# A fitted model's guesses for materials that may not exist (not calculations)

compound  symmetry  functional  predicted bandgap [eV]
hexagonal Na₂La₃Sc₃S₈  #186  ML-HSE06  0.00
rhombohedral CaMg₂Se₂S  #166  ML-HSE06  3.30
monoclinic InHfPSe₆  #11  ML-G0W0 with spin-orbit coupling  1.42
tetragonal zinc tin antimonide (ZnSnSb₂)  #122  ML-GW (G₀W₀@r2SCAN)  0.48